Neural-network predictions (not first-principles results).

amorphous Co<sub>67</sub>Hf<sub>17</sub>Ni<sub>16</sub>
functional: ML-r2SCAN
remark: a learned potential made the glass; the modulus is about 15% above a fully relaxed glass's
modulus of elasticity in tension: 146 GPa

junction between SrGeO<sub>3</sub> and LaY<sub>0.25</sub>Al<sub>0.75</sub>O<sub>3</sub> on SrTiO<sub>3</sub>(001)
functional: an ML model of a dielectric-dependent hybrid with spin–orbit coupling
remark: this method failed a lab check
valence band discontinuity ΔE<sub>v</sub> (positive if higher in SrGeO<sub>3</sub>): 0.00 eV

AlRh<sub>5</sub>B<sub>4</sub> in C2/m, no. 12
functional: ML-r2SCAN
Drude plasma frequency: 3.94 eV

amorphous Lu<sub>14</sub>Al<sub>10</sub>Si<sub>10</sub>B<sub>66</sub>
functional: ML-r2SCAN
remark: a learned potential made the glass
mass density (ρ): 6.31 g/cm³

Ca<sub>2</sub>Pt<sub>2</sub>Al<sub>3</sub> in Cmmm, no. 65
functional: ML-r2SCAN
bulk modulus B: 81 GPa

interface between VNi<sub>2</sub>Ga and 3C-SiC(110)
functional: ML-r²SCAN with HSE06 band edges
remark: this method failed a lab check
n-SBH: 0.55 eV

K<sub>3</sub>NbTe<sub>4</sub> in P312, no. 149
functional: ML-r²SCAN+rVV10
conduction-band effective mass: 1.17 mₑ

InP with an a-P<sub>2</sub>O<sub>5</sub> overlayer
functional: ML-r²SCAN with hybrid band edges
remark: a learned potential made the glass; this method failed a lab check
conduction band discontinuity ΔE<sub>c</sub> (positive if higher in P<sub>2</sub>O<sub>5</sub>): 4.77 eV